Rough figures, taken from calculations and perturbed at random.

Using approximate DFT-r2SCAN, we find that the 3D migration barrier for diffusion of the Ga(Cu)-V(Cu) complex in fcc Cu is about 0.92 eV.
Here the 3D migration barrier for Si migration by the interstitial mechanism in Cu2O (Pn-3m, cuprite, charge 0) (remark: The search reached its limit of time before it had tried every likely hop, so a lower path is likelier than usual; The lowest form's or the saddle's largest moves, in the smaller cell and then in HSE06, add up to over 0.8 Å, so HSE06's value is less sure) is given by approximate DFT-r2SCAN as about 2.56 eV.
In the case of Ga migration by the interstitial mechanism in WSe2 (P63/mmc, bulk 2H, charge +1) (remark: r2SCAN's barrier changed by -0.13 eV from the smaller supercell to the larger, so it may not be converged in the cell's size), the migration barrier in the (0 0 1) plane from approximate DFT-r2SCAN is 1.68 eV.
Our approximate DFT-r2SCAN estimate of the 3D migration barrier for interstitial Au diffusion in rhombohedral AlLaO3 (charge state +3) is 2.53 eV.
What does approximate DFT-HSE06 give for the E_mig along [1 0 0] of interstitial Fe diffusion in ordered ferroelectric ZrHfO4 (charge state +3, unpaired electrons: 1) (remark: If the spin changes on the way, to 3 unpaired electrons, the barrier in r2SCAN in the smaller cell could be as low as 2.37 eV; If the spin changes on the way, to 5 unpaired electrons, the barrier in r2SCAN could be as low as 2.23 eV; If the spin changes on the way, to 5 unpaired electrons, the barrier in HSE06 could be as low as 2.06 eV)? 2.83 eV.
As for Mg migration by the interstitial mechanism in CdTe (F-43m, zinc-blende, charge +2), the 3D migration barrier with approximate DFT-HSE06 comes out at 0.31 eV.
Note on interstitial Co diffusion in tetragonal SnO (charge state +1, unpaired electrons: 2): migration barrier in the (0 0 1) plane with approximate DFT-r2SCAN is 1.2 eV.
Checked the approximate DFT-HSE06 migration barrier in the (0 0 1) plane for diffusion of the Ca(Zn)-V(Zn) complex in wurtzite ZnO (charge state -2) and got 1.27 eV.
The predicted E_mig along [0 0 1] for interstitial Na diffusion in zircon-type ZrSiO4 (charge state +1), using approximate DFT-HSE06, is 0.20 eV.
Q: What is the approximate DFT-r2SCAN E_mig along [0 1 0] for diffusion of the F(O)-V(O) complex in β-Ga2O3 (charge state +1)? A: about 3.6 eV.
This section concerns interstitial Sb diffusion in zircon-type ZrSiO4 (charge state -1), whose E_mig along [0 0 1] in approximate DFT-r2SCAN is 0.68 eV.
The approximate DFT-r2SCAN functional places the 3D migration barrier for interstitial Cr diffusion in 3C-SiC (charge state +1, unpaired electrons: 5) at about 3.2 eV.
Our approximate DFT-r2SCAN estimate of the migration barrier in the (0 0 1) plane for Cu migration by the interstitial mechanism in LiTaO3 (R3c, rhombohedral, charge +2, unpaired electrons: 1) is 1.65 eV.
For Co migration by the interstitial mechanism in GeO2 (P42/mnm, rutile, charge +3) (remark: At the highest saddle the closed shell isn't the lowest electronic state; If the spin changes on the way, to 4 unpaired electrons, the barrier in r2SCAN in the smaller cell could be as low as 1.75 eV; If the spin changes on the way, to 2 unpaired electrons, the barrier in r2SCAN could be as low as 1.59 eV; If the spin changes on the way, to 2 unpaired electrons, the barrier in HSE06 could be as low as 1.46 eV), the E_mig along [1 -1 0] at the approximate DFT-r2SCAN level of theory is about 3.18 eV.
In this work, the 3D migration barrier for diffusion of the B(Ge)-V(Ge) complex in diamond-cubic Ge (charge state -1) (remark: At the lowest form or the saddle a carrier is only weakly bound, and spreads over much of the supercell) at the approximate DFT-r2SCAN level is 2.1 eV.
In approximate DFT-r2SCAN, the migration barrier in the (0 0 1) plane associated with interstitial Si diffusion in bulk 2H-MoS2 (charge state +2) is about 1.22 eV.
